V on Sb's site in SrAl2Sb2O7 (R32) (in the growth that favours it most) was studied in ML-r2SCAN with HSE06 band edges (remark: further charges may be stable), where its formation energy with the Fermi level at midgap equals 2.17 eV. Within ML-r²SCAN, the (110) surface of Ca7Si (Pnma) is found to have a surface energy γ of 0.52 J/m^2. Within ML-r²SCAN, Bi₄SeTe₅ (R3̄m) is found to have an ε_∞ (r2SCAN) of 22.4. Within ML-HSE, Cs₃Na₄O₂₃Ru₂Se₃V₃ (P1) is found to have an estimated electronic band gap of 2.58 eV. Al₂Se₆Zn₃ (R3) was studied in ML-r2SCAN+rVV10 (remark: without LO-TO splitting), where its highest Γ-point phonon frequency equals 380 cm^-1. The N vacancy in Hf₂N₂O (Cmc2₁) was studied in ML-HSE (remark: further charges may be stable), where its charge-state transition level (+/0) referenced to the VBM equals 3.33 eV. Within ML-r²SCAN, In₁₅La₂Pt₂ (R3̄m) is found to have a room-temperature resistivity of 44.6 uOhm cm. Within ML-r2SCAN+rVV10, non-crystalline (Al₂O₃)₀.₇₀₉(WO₃)₀.₁₅₄(TiO₂)₀.₁₃₇ (remark: a learned potential made the glass) is found to have an energy of formation of -3.09 eV atom⁻¹. Within ML-r2SCAN+rVV10, monolayer WSi2N4 on Rh(110) is found to have a work per unit area to rigidly separate the interface of 0.83 J/m^2. Within ML-HSE06 + spin-orbit coupling, Ge0.9375Sn0.0625/Si0.25Ge0.75 on Si0.25Ge0.75(001) (remark: this method failed a lab check) is found to have a conduction-band offset (second layer minus the first layer) of 0.02 eV. Within ML-r2SCAN with HSE06 band edges, a Mn substitutional on Li in Li₅O₅Ta (C2/m) (Δμ at the growth limit of lowest defect ΔH_f) (remark: further charges may be stable) is found to have a formation energy with the Fermi level at midgap of -0.39 eV. Within ML-r2SCAN+rVV10 with HSE06 band edges, trigonal CaZn₂P₂ (0001) contacted by fcc Cu (110) (remark: this method failed a lab check) is found to have a Schottky barrier to the conduction band of 0.83 eV. CuPdTe2 (P-3m1) was studied in ML-GGA-PBEsol, where its room-temperature resistivity equals 17.9 uOhm cm. Within ML-r2SCAN+U, a (120)-oriented CrO₈P₂Sb surface (Pmn2₁) (from the bulk band edges) is found to have an ionization potential (IP) of 7.76 eV. a (110)-oriented Ni₅Ru₂Ti₃ surface (P4/mmm) was studied in ML-r²SCAN, where its surface energy γ equals 2.54 J/m^2. amorphous Mo67Al23Pb10 was studied in ML-r²SCAN (remark: a learned potential made the glass; the modulus is about 15% above a fully relaxed glass's), where its Young's modulus of elasticity equals 136 GPa.